Output of a DFT surrogate:

At the ML-r²SCAN level, Zr3Pd2Ga4 (C2/m) shows a bulk modulus K of 135 GPa.
At the ML-r²SCAN+U level, TlFeO(CO₃) (Pbca, #61) (temp. 300 K) shows a lattice thermal conductivity without isotope scattering of 1.23 W/(m K).
According to ML-HSE06, the (10-1) surface of Li2BiSbSe4 (P2/m) (from the bulk band edges) has an ionization potential of 4.81 eV.
At the ML-r²SCAN level, CdSiN₂ (I4̄2d, #122) shows an optical dielectric constant calculated with r2SCAN of 5.40.
According to ML-r²SCAN+rVV10, InAs(100) [F4̄3m] on GdSb(100) [Fm3̄m] (remark: this method failed a lab check) has a work of separation W_sep of 1.11 J/m2.
At the ML-r²SCAN level, PrLuO₂I₂ (P4mm, #99) shows an ion-clamped dielectric constant of 4.55.
According to ML-HSE06, on the structure from r²SCAN+rVV10, LiBiTeSe (R3m) has a HSE06 electronic dielectric constant of 12.5.
At the ML-r²SCAN level, LiIrH₃ (Cmcm, #63) shows a bulk modulus K of 85 GPa.
According to ML-r²SCAN, quasi-harmonic to first order, TaNb₆Al (Pm3̄, #200) has an average linear CTE at 300 K (r2SCAN) of 6.2 10⁻⁶/K.
According to ML-r²SCAN on a learned potential's paths, interstitial Au diffusion in Ba₃Au₃As₂ (Cmcm, #63) (path: the easiest) has a migration energy ΔEm of 0.43 eV.
At the ML-r²SCAN level, Tm₂NiPb₆ (Cmmm, #65) shows a bulk modulus K of 57 GPa.
At the ML-HSE06 level, In₂Se₃Sn₃ (Pm, #6) shows an ion-clamped dielectric constant of 12.9.
At the ML-HSE06 level, Bi₂InS₄F (C2/m, #12) shows a predicted electronic band gap of 2.23 eV.
At the ML-r²SCAN level, CeZr₇O₁₆ (P6₃/mcm, #193) shows an optical dielectric constant calculated with r2SCAN of 5.47.
According to ML-r²SCAN, the (0001) surface of La5Pb3 (P63/mcm) has a surface energy of 0.73 J/m2.
At the ML-HSE06+SOC level, the GaAs/MgSe₁₋ₓTeₓ (x = 0.0625) heterojunction on InAs(001) (remark: this method failed a lab check) shows a valence band lineup (GaAs measured from MgSe₀.₉₃₇₅Te₀.₀₆₂₅) of 1.66 eV.
At the ML-r²SCAN level, LaTiNbO₆ (P3, #143) (temp. 300 K) shows a lattice thermal conductivity without isotope scattering of 2.93 W/(m K).
At the ML-r²SCAN level, LiMn(CS)3 (R-3) shows a hole effective mass of 2.54 m_0.
According to ML-r²SCAN, Rh₆ZnAl₅ (Cmmm, #65) has an ωp of 4.69 eV.
According to ML-r²SCAN, Sb₂MnC₂ (Pnma, #62) has an intrinsic resistivity at 300 K of 32.8 micro-ohm cm.
According to ML-r²SCAN+rVV10, amorphous 51ZnO·31GeO₂·14WO₃·4SiO₂ (remark: a learned potential made the glass) has a formation energy per atom of -1.85 eV per atom.
At the ML-r²SCAN level, the (221) surface of Gd3ClO (Pm-3m) shows a work function of 2.97 eV.
At the ML-r²SCAN+rVV10 level, a neutral Er monovacancy in Er₂CoSi₃ (P6₃/mmc, #194) (at the Er-rich extreme) shows a defect formation enthalpy ΔHf of 4.43 eV.
According to ML-r²SCAN+rVV10 with HSE06 band edges, a Ru monovacancy in Mg₄RuO₅ (I4/m, #87) (growth conditions giving the lowest defect formation energy) (remark: further charges may be stable) has an energy of defect formation with the Fermi level at the gap centre of -0.39 eV.
At the ML-r²SCAN level, Ca₂Co₂Ge₂N (C2/m, #12) shows a predicted electronic band gap of 0.00 eV.
At the ML-r²SCAN+U level, RbAlCuMoF₁₁ (P1, #1) shows a heat of formation of -2.90 eV per atom.
According to ML-r²SCAN+rVV10 with HSE06 band edges, monolayer WSi2N4 on Mo(111) (remark: this method failed a lab check) has an n-type Schottky barrier of 0.26 eV.
At the ML-r²SCAN with HSE06's shift level, a-Al₀.₆₈Si₀.₃₂O₀.₇₁₂N₀.₆₃₂ (remark: a learned potential made the glass; this method failed a lab check) shows a predicted Tauc bandgap Eg of 4.79 eV.
According to ML-HSE06+SOC, the In₀.₀₆₂₅Al₀.₁₂₅Ga₀.₈₁₂₅As/GaAs heterojunction on In₀.₈₁₂₅Ga₀.₁₈₇₅As(001) (remark: this method failed a lab check) has a valence band lineup (In₀.₀₆₂₅Al₀.₁₂₅Ga₀.₈₁₂₅As measured from GaAs) of -0.08 eV.
At the ML model of the study of a defect (r²SCAN+rVV10, against HSE06's band edges) level, Ca in an interstitial position in As₂Te₂S (R3̄m, #166) (remark: further charges may be stable) shows a ΔHf of the defect at EF = E_VBM + Eg/2 in its most favorable growth limit of 2.50 eV.
At the ML-r²SCAN level, LiAlZn₆W₂O₁₄ (I4/mmm, #139) shows a static dielectric constant of 33.5.
According to ML-r²SCAN, from the Fermi surface, V₄AlSiC₂ (P6̄m2, #187) has an average plasma frequency of 3.77 eV.